Estimated by a model fitted to DFT

| crystal | space group | system | theory | migration barrier [eV] |
|---|---|---|---|---|
| rhombohedral LiTaO$_3$ | - | As hopping between interstitial positions, charge state +5 | ML-estimated HSE06 | 3 |
| ZnSe | F-43m | P migration by the vacancy mechanism, zinc-blende, on Se's site, paired with a vacancy of Se, charge -1 | surrogate r²SCAN | 2.34 |
| zincblende CdTe | - | F hopping between interstitial positions, charge state -1 | estimated r²SCAN | 0.91 |
| bulk 2H-WSe$_2$ | - | Cr hopping between interstitial positions, charge state 0 | ML-predicted r²SCAN | 1.14 |
| rhombohedral YOF | - | Ca–vacancy pair moving on the Y sublattice, charge state -4 | estimated r²SCAN | 2.78 |
| SiC | F-43m | Sc migration by the vacancy mechanism, 3C, on Si's site, paired with a vacancy of Si, charge -1 | estimated r²SCAN | 4.34 |